Surrogate-model predictions

Calculations on cubic GaSb (110) deposited on orthorhombic CaB₂O₄ (001) with surrogate r2SCAN+rVV10 yield a work of separation of 0.26 J/m².
With surrogate r2SCAN+rVV10, we obtain for tetragonal MoSi₂ (001) deposited on chalcopyrite-type CuPN₂ (101) (remark: this method failed a lab check: work of separation) a work of separation of 2.77 J/m².